# Values estimated by a neural network for known or invented materials

ML-r2SCAN+rVV10 run on TeBaCu2Sb2 (space group P-3m1) finished: formation enthalpy = -0.51 eV/atom
ML-r2SCAN run on Dy2Al3Fe5B6Ru (space group Pbam, no. 55) finished: unscreened plasma frequency = 1.68 eV
ML-HSE06 run on ScInO3 (space group P63/mmc), (10-10) surface, from the bulk band edges finished: valence band maximum below the vacuum level = 6.70 eV
ML-LDA run on Ta2Re5 (space group R-3m, no. 166) finished: elastic shear modulus = 114 GPa
ML-r2SCAN+rVV10 run on Pa4PdSe7 (space group R-3m, no. 166) finished: unscreened plasma frequency = 1.00 eV
ML-r2SCAN run on K3Na3Li2Mo6Se5S5 (space group P-1) finished: elastic shear modulus = 21.9 GPa
an ML model of a dielectric-dependent hybrid + spin-orbit coupling run on Ag0.5Na0.5TaO3/NaSbO3 heterojunction on a (001) Ba0.5Ca0.5Hf0.75Ge0.25O3 substrate (remark: this method failed a lab check) finished: valence band step from NaSbO3 to Na0.5Ag0.5TaO3 = 0.91 eV
ML-r2SCAN run on Ta5Sb4/CdTe(001) interface finished: interfacial energy = 0.87 J/m^2
ML-r2SCAN+rVV10 run on Er3CuSnS7 (space group P6_3, no. 173) (remark: without LO-TO splitting) finished: maximum zone-center phonon frequency (no LO-TO splitting) = 397 cm^-1
ML-r2SCAN with hybrid band edges run on interface between B2Hf2O7 and 1L WS2 (remark: a learned potential made the glass; this method failed a lab check) finished: conduction band step from WS2 to B2Hf2O7 = 2.12 eV
ML-r2SCAN+rVV10 run on P-421m BaTe3(001) on C2/c Ta2O5(100) (remark: this method failed a lab check) finished: work of separation = 0.35 J/m^2
ML-r2SCAN run on Sr7Dy6Si3Ge8 (space group P2_1/m, no. 11) finished: elastic shear modulus = 37.0 GPa
ML-r2SCAN+rVV10 run on Pt(001) on a RuO2(100) substrate (remark: this method failed a lab check) finished: work of separation = 2.04 J/m^2
ML-r2SCAN+rVV10 run on glassy GeSiTiOx (Ge:Si:Ti = 51:28:21) (remark: a learned potential made the glass) finished: Young modulus = 52.4 GPa
ML-r2SCAN+rVV10 run on Nd2PdSb4 (space group P-4m2, no. 115) finished: compression modulus = 74 GPa
ML-r2SCAN run on MoTiSi (space group P-6m2) finished: compression modulus = 193 GPa